Machine-learning estimates for materials that may not exist (not first-principles results):

Task: estimate the ML-HSE06 with spin–orbit coupling result for the Al0.1875Ga0.8125As/AlAs0.9375P0.0625 heterojunction, (110) orientation, at the in-plane lattice constant of GaAs (remark: this method failed a lab check).
Answer: band offset VBM(Al0.1875Ga0.8125As) − VBM(AlAs0.9375P0.0625) 0.51 eV

Q: What does ML-r2SCAN meta-GGA give for MnPd5(20-21) [P6/mmm]?
A: The E_surf is 1.63 J m⁻².

Task: estimate the ML-r2SCAN meta-GGA result for SrMg3SnN4(0 0 1) [I4_1/a].
Answer: E_surf 1.35 J m⁻²

Q: What does ML-r2SCAN+rVV10 give for SrTiO3(100)/ZnO(10-10) (remark: this method failed a lab check)?
A: The W_sep is 1.67 J m⁻².

Q: What does ML-r2SCAN+rVV10 give for Sb67Li21Te12 glass (remark: a learned potential made the glass)?
A: The formation energy is -0.11 eV atom⁻¹.

Q: What does an ML model of a dielectric-dependent hybrid with spin–orbit coupling give for the LaAl0.25Sc0.75O3/KNbO3 heterojunction, (001) orientation, at the in-plane lattice constant of Ba0.5Sr0.5TiO3 (remark: this method failed a lab check)?
A: The band offset VBM(LaAl0.25Sc0.75O3) − VBM(KNbO3) is -0.02 eV.

Task: estimate the ML-HSE06 hybrid DFT result for Li2MnMoH2S2O10 [P1].
Answer: predicted VBM–CBM gap 3.90 eV

Q: What does ML-r2SCAN with HSE06 band edges give for gallium-site nitrogen in Ga2Se5 [P2_12_12] (in the growth that favours it most) (remark: further charges may be stable)?
A: The defect formation energy with E_F halfway between the VBM and CBM is 2.75 eV.

Q: What does ML-DD-RSH-CAM give for molybdenum-site manganese in Mg3MoN4 [Pmn2_1] (remark: further charges may be stable)?
A: The acceptor level (0/-) above E_v is 1.97 eV.

Q: What does ML-r2SCAN meta-GGA give for Sn in Ti at 850 K?
A: The GB segregation free energy is -0.23 eV.

Q: What does ML-r2SCAN meta-GGA give for U3Zr2C5(0 0 1) [C2/m]?
A: The meta-GGA (r2SCAN) adsorption energy for *H is -0.85 eV.

Task: estimate the ML-r2SCAN meta-GGA result for a solid solution of titanium in molybdenum at a temperature of 900 K.
Answer: GB segregation free energy -0.10 eV